Estimated by a model fitted to DFT

Formula & Method & Work of separation [J m-2] \\
\hline
cubic Mo₃Ge(100) covered by cubic YZn(100) & ML-r2SCAN+rVV10 & 3.84 \\